Surrogate-model predictions

We ran ML-r2SCAN+rVV10 on P63mc CdS(11-20) on C2/m In2Ge2O7(010) and found that its W_sep is 0.93 J m-2.

We ran ML-r2SCAN+rVV10 on a cubic NbC(100)/cubic LaTe(100) stack and found that its W_sep is 1.4 J m-2.

We ran ML-r2SCAN+rVV10 on P4/mmm CuAu(101) on I41/amd HfSiO4(110) (remark: this method failed a lab check: work of separation) and found that its W_sep is 0.91 J m-2.

We ran ML-r2SCAN+rVV10 on a zircon-type ZrSiO4(110)/trigonal Se(10-10) stack and found that its W_sep is 0.21 J m-2.